orthorhombic PdBi6Co2Rb4Cs2 [Cmcm] was studied in ML-r2SCAN and r2SCAN+rVV10, where its static dielectric constant equals 13.9.

Within ML-r2SCAN+rVV10, the (120) facet of orthorhombic PuBaLiSe3 [Cmcm] is found to have an ionization potential of 4.08 eV.